Surrogate-model predictions

| Formula | Functional | Remark | Result |
|---|---|---|---|
| tetragonal V3B2(201) grown on cubic CsCl(110) | surrogate r2SCAN+rVV10 | this method failed a lab check: work of separation | ideal work of separation (W_sep) 0.68 J/m2 |
| hexagonal Dy(10-10) grown on cubic TiRu(111) | surrogate r2SCAN+rVV10 | - | ideal work of separation (W_sep) 3.68 J/m2 |
| CaCu5-type YCo5(0001) grown on C40 NbGe2(0001) | surrogate r2SCAN+rVV10 | - | ideal work of separation (W_sep) 4.26 J/m2 |
| interface between La(111) and LaAlO3(11−20) | surrogate r2SCAN+rVV10 | this method failed a lab check: a work of adhesion's change between two substrates | separation work 1.67 J/m2 |
| hexagonal Pt2Si3(0001) grown on cubic LaMg(111) | surrogate r2SCAN+rVV10 | - | ideal work of separation (W_sep) 2.72 J/m2 |
| orthorhombic YF3(010) grown on monoclinic Ga2Se3(010) | surrogate r2SCAN+rVV10 | - | ideal work of separation (W_sep) 0.33 J/m2 |
| α-CdP2(100) grown on cubic Cu3VS4(110) | surrogate r2SCAN+rVV10 | - | ideal work of separation (W_sep) 0.88 J/m2 |
| trigonal Ce2N2Se(01-11) grown on rhombohedral TlBiS2(10-11) | surrogate r2SCAN+rVV10 | - | ideal work of separation (W_sep) 0.7 J/m2 |
| hexagonal Ta2AlC(0001) grown on L21 Co2MnSn(110) | surrogate r2SCAN+rVV10 | - | ideal work of separation (W_sep) 4.73 J/m2 |
| Pbcn V2C(010) on R-3m TlSbTe2(0001) | surrogate r2SCAN+rVV10 | this method failed a lab check: work of separation | ideal work of separation (W_sep) 1.18 J/m2 |
| orthorhombic Ta3N5(001) grown on rhombohedral MnTiO3(01-12) | surrogate r2SCAN+rVV10 | - | ideal work of separation (W_sep) 1.83 J/m2 |
| D88 Ti5Si3(10-10) grown on cubic Laves phase PrPt2(100) | surrogate r2SCAN+rVV10 | - | ideal work of separation (W_sep) 3.73 J/m2 |